Estimated by a model fitted to DFT

ML-HSE06 predicts that the Ba_Hf-Cu_i complex in polar orthorhombic HfO2 (Pca21) (remark: shallow levels aren't counted) has a E(-1/-3) − E_VBM of 5.12 eV.